a-In₁₇.₉Sn₁₃.₃W₃.₉O₆₅ by ML-r²SCAN+rVV10 (remark: a learned potential made the glass) -> formation energy per atom (E_form) -1.84 eV atom⁻¹
a-GeSbP (atomic ratio Ge:Sb:P = 19:38:43) by ML-r²SCAN+rVV10 (remark: a learned potential made the glass) -> formation energy per atom (E_form) 0.12 eV atom⁻¹
a-SbS (atomic ratio Sb:S = 63:37) by ML-r²SCAN+rVV10 (remark: a learned potential made the glass) -> formation energy per atom (E_form) -0.07 eV atom⁻¹
a-Si–Al–O–N (22.4 at.% Si, 19 at.% Al, 29.3 at.% O and 29.3 at.% N) by ML-r²SCAN+rVV10 (remark: a learned potential made the glass) -> formation energy per atom (E_form) -2.06 eV atom⁻¹
amorphous Ni54Hf46 oxynitride with 36% N by ML-r²SCAN+rVV10 (remark: a learned potential made the glass) -> formation energy per atom (E_form) -2.10 eV atom⁻¹
a-Si–Ca–O–N (26.9 at.% Si, 15.8 at.% Ca, 32.7 at.% O and 24.6 at.% N) by ML-r²SCAN+rVV10 (remark: a learned potential made the glass) -> formation energy per atom (E_form) -2.32 eV atom⁻¹
MoWCoB metallic glass (atomic ratio Mo:W:Co:B = 66:12:7:15) by ML-DFT-r2SCAN (remark: a learned potential made the glass) -> formation energy per atom (E_form) 0.19 eV atom⁻¹
a-Al₁₇.₈Ge₁₂Hf₆.₅O₆₃.₇ by ML-r²SCAN+rVV10 (remark: a learned potential made the glass) -> formation energy per atom (E_form) -2.78 eV atom⁻¹
a-TaBSe (atomic ratio Ta:B:Se = 6:48:46) by ML-r²SCAN+rVV10 (remark: a learned potential made the glass) -> formation energy per atom (E_form) -0.30 eV atom⁻¹
a-Al₁₆.₇Si₁₁.₃Ca₅.₈B₅.₁O₆₁.₁ by ML-r²SCAN+rVV10 (remark: a learned potential made the glass) -> formation energy per atom (E_form) -3.08 eV atom⁻¹
amorphous Co44Zr29Na27 oxide by ML-r²SCAN+rVV10 (remark: a learned potential made the glass) -> formation energy per atom (E_form) -2.52 eV atom⁻¹
a-Al₂₁Zr₉.₂Y₈O₆₁.₈ by ML-r²SCAN+rVV10 (remark: a learned potential made the glass) -> formation energy per atom (E_form) -3.48 eV atom⁻¹
amorphous Si77Ca16Y7 oxide by ML-r²SCAN+rVV10 (remark: a learned potential made the glass) -> formation energy per atom (E_form) -3.10 eV atom⁻¹
CoHfB metallic glass (atomic ratio Co:Hf:B = 55:18:27) by ML-DFT-r2SCAN (remark: a learned potential made the glass) -> formation energy per atom (E_form) -0.20 eV atom⁻¹
a-FeTe (atomic ratio Fe:Te = 12:88) by ML-r²SCAN+rVV10 (remark: a learned potential made the glass) -> formation energy per atom (E_form) 0.07 eV atom⁻¹
amorphous In92Sr8 oxide by ML-r²SCAN+rVV10 (remark: a learned potential made the glass) -> formation energy per atom (E_form) -1.86 eV atom⁻¹